compound; space group; method; result
S4 Si1 Sr2; Pnma; ML-r²SCAN+rVV10; Poisson ratio 0.35
Mn1 O6 Sr1 Te1; C2/c; ML-r²SCAN+U and HSE06; total infrared intensity 6299 km/mol
Ca3 Cu1 Ga1 Ge3 Rh2; Cmmm; ML-r²SCAN; width of hyperbolic range 0.00 eV
Ag1 As3 Cu4 O12; C2/c; ML-r²SCAN; highest longitudinal phonon frequency at gamma 875 cm-1
BiGeTaO6; P-31c; ML-r²SCAN; total infrared intensity 11882 km/mol
C17H20O; Cc; ML-r²SCAN+rVV10; gap slope with pressure -84 meV/GPa
Au1 P1 Sn1; R3m; ML-r²SCAN; ionic permittivity 0.9
K3 O5 Re1; P3121; ML-r²SCAN; elastic constant (C33) 61 GPa